Surrogate-model predictions

Within ML-predicted HSE06, the S–vacancy complex (S_F–V_Ca) in CaF2 (calcium difluoride) [Fm-3m] is found to have a binding energy of the complex (positive = bound) for neutral defects of 6.27 eV.

Within ML-estimated HSE06, Sc on Si's site next to Sc on Si's site in Si2N2O [Cmc21] is found to have a binding energy of the complex (positive = bound) for (Sc_Si–Sc_Si) (q = -2) from Sc_Si (q = -1) + Sc_Si (q = -1) of -0.74 eV.

The Sc–Si complex (Sc_Hf–Si_O) in monoclinic hafnium dioxide was studied in ML-estimated HSE06, where its binding energy of the complex (positive = bound) for (Sc_Hf–Si_O) (q = -2) from Sc_Hf (q = -1) + Si_O (q = -1) equals 0.01 eV.

Within estimated HSE06, the N–Cu complex (N_O–Cu_i) in HfZrO4 (hafnium zirconate) [Pc] (long-range-ordered alloy) is found to have a binding energy of the complex (positive = bound) for (N_O–Cu_i) (q = +3) from N_O (q = +1) + Cu_i (q = +2) of 0.11 eV.